Ni5AlGe3 (nickel aluminum germanide) (P6_3/mcm) / ML-r2SCAN meta-GGA / average imaginary part of the interband relative permittivity (800–2500 nm) 32.4
barium monogermanide (Cmcm) / ML-r2SCAN meta-GGA / reflectivity at the dip 38.7 %